Estimates, from a fitted model

Columns: ML-estimated Debye temperature Θ_D [K]; ML-estimated mean atomic volume [Å³]; ML-estimated formation enthalpy [eV per atom]
Mn3Sb2 | 226 19.6 -0.16
CaSi5Pd | 421 18.1 -0.36
CeIrIn4Si2 | 243 22 -0.50
NiAgPO4 (Pnma, #62) | 395 11.3 -1.8
SrGeAs | 260 26 -0.78
Immm Sr0.2Ba0.8Y2NiO5 | 397 13.5 -3.1
Ca11Mn3C18 | 432 15.4 -0.19
TlPNi | 199 18.3 -0.23
BaV3S6 | 312 19.7 -1.4
V0.62Nb0.38 | 316 15.5 -0.08
Co0.9Ru0.1Si | 592 11.4 -0.49
EuPt | 173 24 -1.0
AuI3 (gold triiodide) | 104 38 -0.06
NbAlNa2 | 239 26 0.02
Cr0.4La0.6 | 148 28 0.03
Ge2Cu | 321 16.9 0.02
LaBaCuO4 | 375 14.3 -2.5
ZrNiF6 | 336 14.4 -3.3
Ge2O7Os2 | 457 10.8 -1.4
Ba0.816Au0.034Ir4As12 (Im-3, #204) | 307 19.0 -0.54
Mg2.99Hf0.01Sb2 | 225 26 -0.49
Y0.6Tm0.4Ni2B2C (I4/mmm, #139) | 450 10.9 -0.51
LaNi1.88Cu0.12 | 226 17.1 -0.32
ScNiGe3 (Cmmm, #65) | 331 16.6 -0.56
Ag2Sn2As2O | 187 21 -0.35
Bi2Te4Hg | 144 33 -0.19
Ca7Cu6Si2Sn3S20 | 295 21 -1.2
Pt3Si2 | 276 14.9 -0.65
YIn2.85Sb0.15O6 | 422 13.2 -2.4
Mo5P0.91Ga2.09 (I4/mcm, #140) | 395 14.7 -0.25
Fm-3m YbPt2In | 185 18.8 -0.9
CaPdBi | 197 24 -0.8